{"formula": "a-Ga2Ge2Te7/InGaAs2 insulator-semiconductor interface", "xc": "ML-r2SCAN with hybrid band edges", "remark": "a learned potential made the glass; this method failed a lab check", "conduction band discontinuity (barrier for electrons) [eV]": 1.54}
{"formula": "a-La0.9Be0.1O1.45/Si insulator-semiconductor interface", "xc": "ML-r2SCAN with hybrid band edges", "remark": "a learned potential made the glass; this method failed a lab check", "conduction band discontinuity (barrier for electrons) [eV]": 1.89}
{"formula": "a-Sr0.7Dy0.3O1.15/4H-SiC insulator-semiconductor interface", "xc": "ML-r2SCAN with hybrid band edges", "remark": "a learned potential made the glass; this method failed a lab check; 4f levels left out", "conduction band discontinuity (barrier for electrons) [eV]": -0.58}
{"formula": "a-Sc0.8Ti0.2O1.6/AlGaAs2 insulator-semiconductor interface", "xc": "ML-r2SCAN with hybrid band edges", "remark": "a learned potential made the glass; this method failed a lab check", "conduction band discontinuity (barrier for electrons) [eV]": 0.83}
{"formula": "a-Sn0.6Ge0.4O2/3C-SiC insulator-semiconductor interface", "xc": "ML-r2SCAN with hybrid band edges", "remark": "a learned potential made the glass; this method failed a lab check", "conduction band discontinuity (barrier for electrons) [eV]": -0.97}
{"formula": "amorphous Al0.7Be0.3O1.35 on GaN", "xc": "ML-r2SCAN with hybrid band edges", "remark": "a learned potential made the glass; this method failed a lab check", "conduction band discontinuity (barrier for electrons) [eV]": 2.72}
{"formula": "amorphous Be0.8La0.2O1.1 on Si3Ge", "xc": "ML-r2SCAN with hybrid band edges", "remark": "a learned potential made the glass; this method failed a lab check", "conduction band discontinuity (barrier for electrons) [eV]": 2.69}
{"formula": "a-Hf0.9P0.1O2.05/SiGe insulator-semiconductor interface", "xc": "ML-r2SCAN with hybrid band edges", "remark": "a learned potential made the glass; this method failed a lab check", "conduction band discontinuity (barrier for electrons) [eV]": 2.21}
{"formula": "a-Sc2O3/InGaP2 insulator-semiconductor interface", "xc": "ML-r2SCAN with hybrid band edges", "remark": "a learned potential made the glass; this method failed a lab check", "conduction band discontinuity (barrier for electrons) [eV]": 1.85}
{"formula": "a-Ti0.8Be0.2O1.8/GaN insulator-semiconductor interface", "xc": "ML-r2SCAN with hybrid band edges", "remark": "a learned potential made the glass; this method failed a lab check", "conduction band discontinuity (barrier for electrons) [eV]": 0.67}
{"formula": "amorphous Sr0.6Ta0.4O1.6 on GaN", "xc": "ML-r2SCAN with hybrid band edges", "remark": "a learned potential made the glass; this method failed a lab check", "conduction band discontinuity (barrier for electrons) [eV]": 1.82}
{"formula": "amorphous TiO2 on In2AsP", "xc": "ML-r2SCAN with hybrid band edges", "remark": "a learned potential made the glass; this method failed a lab check", "conduction band discontinuity (barrier for electrons) [eV]": 1.53}
{"formula": "a-Al0.6Y0.4O0.91N0.39/monolayer MoS2 insulator-semiconductor interface", "xc": "ML-r2SCAN with hybrid band edges", "remark": "a learned potential made the glass; this method failed a lab check", "conduction band discontinuity (barrier for electrons) [eV]": 2.61}
{"formula": "amorphous Al0.8Sr0.2O1.02N0.25 on GaN", "xc": "ML-r2SCAN with hybrid band edges", "remark": "a learned potential made the glass; this method failed a lab check", "conduction band discontinuity (barrier for electrons) [eV]": 2.04}
{"formula": "a-SrO/monolayer MoTe2 insulator-semiconductor interface", "xc": "ML-r2SCAN with hybrid band edges", "remark": "a learned potential made the glass; this method failed a lab check", "conduction band discontinuity (barrier for electrons) [eV]": 2.28}
{"formula": "a-Sr0.6Ti0.4O1.4/monolayer MoSe2 insulator-semiconductor interface", "xc": "ML-r2SCAN with hybrid band edges", "remark": "a learned potential made the glass; this method failed a lab check", "conduction band discontinuity (barrier for electrons) [eV]": 3.06}
{"formula": "a-Ti0.7Sr0.3O1.7/GaN insulator-semiconductor interface", "xc": "ML-r2SCAN with hybrid band edges", "remark": "a learned potential made the glass; this method failed a lab check", "conduction band discontinuity (barrier for electrons) [eV]": 1.18}
{"formula": "a-Be0.5Si0.5O0.91N0.39/monolayer MoS2 insulator-semiconductor interface", "xc": "ML-r2SCAN with hybrid band edges", "remark": "a learned potential made the glass; this method failed a lab check", "conduction band discontinuity (barrier for electrons) [eV]": 2.87}
{"formula": "a-SiTiO4/GaSb insulator-semiconductor interface", "xc": "ML-r2SCAN with hybrid band edges", "remark": "a learned potential made the glass; this method failed a lab check", "conduction band discontinuity (barrier for electrons) [eV]": 1.59}
{"formula": "a-TiO1.22N0.52/GaN insulator-semiconductor interface", "xc": "ML-r2SCAN with hybrid band edges", "remark": "a learned potential made the glass; this method failed a lab check", "conduction band discontinuity (barrier for electrons) [eV]": 0.08}
{"formula": "a-Tm0.7Y0.3O0.91N0.39/InAs insulator-semiconductor interface", "xc": "ML-r2SCAN with hybrid band edges", "remark": "a learned potential made the glass; this method failed a lab check; 4f levels left out", "conduction band discontinuity (barrier for electrons) [eV]": 2.56}
{"formula": "a-Ti0.6Zr0.4O2/SiGe insulator-semiconductor interface", "xc": "ML-r2SCAN with hybrid band edges", "remark": "a learned potential made the glass; this method failed a lab check", "conduction band discontinuity (barrier for electrons) [eV]": 0.72}
{"formula": "a-Ti0.8Lu0.2O1.38N0.35/GaN insulator-semiconductor interface", "xc": "ML-r2SCAN with hybrid band edges", "remark": "a learned potential made the glass; this method failed a lab check", "conduction band discontinuity (barrier for electrons) [eV]": 0.31}
{"formula": "a-Zn0.7Si0.3O1.3/monolayer MoS2 insulator-semiconductor interface", "xc": "ML-r2SCAN with hybrid band edges", "remark": "a learned potential made the glass; this method failed a lab check", "conduction band discontinuity (barrier for electrons) [eV]": 1.31}
{"formula": "a-Zr0.7Hf0.3O2/4H-SiC insulator-semiconductor interface", "xc": "ML-r2SCAN with hybrid band edges", "remark": "a learned potential made the glass; this method failed a lab check", "conduction band discontinuity (barrier for electrons) [eV]": 0.45}
{"formula": "a-Ti0.6Zr0.4O2/Ga2AsSb insulator-semiconductor interface", "xc": "ML-r2SCAN with hybrid band edges", "remark": "a learned potential made the glass; this method failed a lab check", "conduction band discontinuity (barrier for electrons) [eV]": 1.27}
{"formula": "a-Hf0.7Ge0.3O2/Ge insulator-semiconductor interface", "xc": "ML-r2SCAN with hybrid band edges", "remark": "a learned potential made the glass; this method failed a lab check", "conduction band discontinuity (barrier for electrons) [eV]": 2.42}
{"formula": "a-Zr0.9Ti0.1O1.22N0.52/SiGe3 insulator-semiconductor interface", "xc": "ML-r2SCAN with hybrid band edges", "remark": "a learned potential made the glass; this method failed a lab check", "conduction band discontinuity (barrier for electrons) [eV]": 1.03}
{"formula": "amorphous HfSiS4 on InAs", "xc": "ML-r2SCAN with hybrid band edges", "remark": "a learned potential made the glass; this method failed a lab check", "conduction band discontinuity (barrier for electrons) [eV]": 2.64}
{"formula": "a-Al2Sr2O5/monolayer WSe2 insulator-semiconductor interface", "xc": "ML-r2SCAN with hybrid band edges", "remark": "a learned potential made the glass; this method failed a lab check", "conduction band discontinuity (barrier for electrons) [eV]": 2.76}
{"formula": "amorphous Y0.6Nb0.4O1.16N0.5 on GaN", "xc": "ML-r2SCAN with hybrid band edges", "remark": "a learned potential made the glass; this method failed a lab check", "conduction band discontinuity (barrier for electrons) [eV]": 0.70}
{"formula": "a-Ti0.8Ho0.2O1.9/InGaAs2 insulator-semiconductor interface", "xc": "ML-r2SCAN with hybrid band edges", "remark": "a learned potential made the glass; this method failed a lab check; 4f levels left out", "conduction band discontinuity (barrier for electrons) [eV]": 1.61}